ML estimates for materials that may not exist (not simulated directly).

With ML-DFT-r2SCAN, we obtain for TiRhPdGa [I-4m2] a reflectance at 450 nm of 53.5 %.
With ML-DFT-r2SCAN, we obtain for orthorhombic Ba2MgGeSi2 [Fmmm] a reflectance at 450 nm of 42.4 %.
Calculations on hexagonal Ca2Cu3Zn [P63/mmc] with ML-DFT-r2SCAN yield a reflectance at 450 nm of 62.3 %.
With ML-DFT-r2SCAN, we obtain for Ba2Ti3InAl4 [P-4m2] a reflectance at 450 nm of 48.9 %.
With ML-DFT-r2SCAN, we obtain for hexagonal Sr3Ni4Sn2 [P-62m] a reflectance at 450 nm of 46.1 %.
With ML-DFT-r2SCAN, we obtain for tetragonal Sr2PtAu4Ga3 [P-4m2] a reflectance at 450 nm of 59.1 %.
Calculations on cubic MgPtRhPd [F-43m] with ML-DFT-r2SCAN yield a reflectance at 450 nm of 61.1 %.
Calculations on trigonal Mg2Sc4Ga15Pt6 [P3m1] with ML-DFT-r2SCAN yield a reflectance at 450 nm of 55.1 %.